Surrogate-model predictions

Within estimated HSE06, the first-neighbour pair formed by a single Be interstitial and Si at a site normally held by Ga in wurtzite GaN is found to have a complex binding energy with E_F at the valence band's top of -0.97 eV. Within ML-HSE06, As on Hf's site next to P on Si's site in hafnon, HfSiO4 is found to have a binding energy (positive if they attract) (As_Hf(+1) + P_Si(+1) → As_Hf–P_Si(+2)) of -0.1 eV. Within estimated HSE06, Y on the Zr sublattice immediately neighbouring a single Na atom replacing Zr in monoclinic ZrO2 is found to have a stabilization energy of the pair in Na_Zr(-1) + Y_Zr(-1) → Na_Zr–Y_Zr(-2) of 0.18 eV. Within ML-estimated HSE06, the Mn_C-Se_C complex in 4H-SiC is found to have a E_B (neutral) of 1.24 eV. The interstitial Sn atom with charge 0 in Sc2O3 (Ia-3) (bixbyite) was studied in ML-estimated HSE06, where its energy barrier for diffusion (excluding formation) equals 1.3 eV. Within ML-estimated HSE06, a nearest-neighbor pair of an extra, interstitial Ni atom and a V_Ga vacancy in β-Ga2O3 (C2/m) is found to have a binding energy of the pair in charge state +2 of 2.41 eV. Within estimated HSE06, a complex of a silver atom occupying a gallium site and a lithium atom at an interstitial site in zinc-blende GaAs (F-43m) is found to have a binding energy, neutral complex from neutral partners of 1.65 eV. B on the Hf sublattice and Mg occupying one Hf site side by side in monoclinic HfO2 was studied in ML-estimated HSE06, where its pair binding energy at total charge -4 equals -0.4 eV. Within ML-HSE06, Li on Zn's site next to interstitial Fe in InGaZnO4 (P2/m) (an ordered alloy) is found to have a binding energy for Li_Zn(-1) + Fe_i(+1) → Li_Zn–Fe_i(0) of 0.79 eV. Vacancy-mediated La diffusion in Si (Fd-3m) (diamond-cubic, on Si's site, paired with a vacancy of Si, charge 0) was studied in ML-r2SCAN, where its migration barrier equals 2.7 eV. Within ML-predicted HSE06, tin replacing a silicon atom paired with a beryllium atom at an interstitial site in alpha-quartz SiO2 (P3221) is found to have a binding energy for Sn_Si(0) + Be_i(+1) → Sn_Si–Be_i(+1) of 2.49 eV. Migration of interstitial Sn in In2O3 (Ia-3) (bixbyite, charge +2) was studied in ML-r2SCAN, where its migration barrier equals 1.42 eV. The 1NN complex of the Lu_Ga substitutional defect with one Ni atom in place of a host Ga atom in In0.5Ga0.5As, with In and Ga in alternate (001) planes (the real alloy is mostly random) was studied in ML-HSE06, where its binding energy (positive if they attract) (Lu_Ga(0) + Ni_Ga(-1) → Lu_Ga–Ni_Ga(-1)) equals -0.01 eV. Ge substituting Cd and migrating via a Cd vacancy in charge state -2 in CdTe (zinc-blende) was studied in estimated r2SCAN, where its migration energy equals 1.63 eV. Interstitial Ge diffusion in SnO2 (P42/mnm) (rutile, charge 0) was studied in ML-predicted HSE06, where its migration barrier equals 0.61 eV. Scandium incorporated on the zirconium sublattice next to vanadium at an interstitial site in zircon (ZrSiO₄) was studied in ML-estimated DFT-HSE06, where its binding energy Eb for Sc_{Zr}⁻¹ + vanadiumᵢ⁻¹ ⇌ (Sc_{Zr}–vanadiumᵢ)⁻² (energy cost of separating the pair) equals -0.02 eV. Substitutional N on the S site with an interstitial Ni atom as its nearest neighbour in zinc-blende ZnS was studied in ML-HSE06 (remark: shallow levels aren't counted), where its 0/-1 charge-state transition energy above the VBM equals 2.01 eV. The Be_Al-La_Al pair in α-Al2O3 was studied in ML-predicted HSE06, where its energy lowering upon pairing, Be_Al(+1) + La_Al(0) → Be_Al–La_Al(+1) equals 1.33 eV. Within ML-predicted HSE06 hybrid DFT, a complex of a vanadium interstitial and a C interstitial in Ge-I is found to have a complex binding energy for neutral pair from neutral constituents (> 0 is attractive) of 1.84 eV. Substitutional lanthanum on the tungsten sublattice next to niobium replacing a tungsten atom in bulk 2H-WSe2 was studied in ML-HSE06 (remark: shallow levels aren't counted), where its (0/-1) level measured from the valence band maximum equals 0.54 eV. Vacancy-assisted C on As sites (with V_As) carrying total charge +2 in AlAs (zinc-blende) was studied in estimated r2SCAN, where its migration barrier equals 2.35 eV. Be at a substitutional site adjacent to a vanadium interstitial defect in cubic diamond (C) was studied in ML-predicted DFT-HSE06, where its E_bind (neutral pair from neutral constituents, isolated defects minus complex) equals 7.45 eV. Vacancy-assisted Re on Zn sites (with V_Zn) in charge state +3 in ZnO (P63mc) (wurtzite) was studied in surrogate r2SCAN, where its migration barrier equals 2.14 eV. Within estimated HSE06, C on N's site next to interstitial K in β-Si3N4 (remark: shallow levels aren't counted) is found to have a ε(+1/0) above the valence band maximum of 1.28 eV. Substitutional B on the N site directly beside substitutional Ta on the B site in h-BN was studied in ML-HSE06, where its pair binding energy at total charge +2 equals 1.65 eV. Pd on C moving with a neighbouring V_C in TiC (rock-salt) was studied in ML-predicted r2SCAN, where its activation energy for migration equals 4.47 eV. Within ML-estimated HSE06, C on O's site next to a vacancy of Y in cubic Y2O3 (remark: shallow levels aren't counted) is found to have a transition level for -4/-5 relative to the VBM of 4.93 eV. Within ML-predicted HSE06, a complex of Ga at a Zr site and Ti in place of one Zr atom in HfZrO4 (Pc) (an ordered alloy) is found to have a binding energy when E_F lies at mid-gap of 0.19 eV. Within surrogate HSE06, the Ta_La substitutional defect and the Zn_Al substitutional defect side by side in rhombohedral LaAlO3 is found to have a binding energy with pair and constituents neutral of 4.29 eV. Substitutional W on the Ru sublattice diffusing with a Ru vacancy in Ru (P63/mmc) (hcp) was studied in surrogate r2SCAN, where its migration barrier equals 2.43 eV. Within ML-r2SCAN, mobile interstitial Ta carrying total charge +1 in zinc-blende BAs is found to have a migration barrier of 2.63 eV. Boron in place of one tungsten atom paired with lutetium on the tungsten site in 2H-WS2 (P63/mmc) was studied in surrogate HSE06 (remark: shallow levels aren't counted), where its transition level below conduction band (-1/-2) equals 0.68 eV.